Within ML-DFT (PBEsol), a (1-10)-oriented surface of triclinic lanthanum samarium thorium nitride LaSm₂Th₄N₇ in P1 is found to have a surface energy of 1.24 J/m².

A (321)-oriented surface of cubic CaIn₃ intermetallic in Im-3m was studied in ML-r2SCAN+rVV10, where its surface energy equals 0.75 J/m².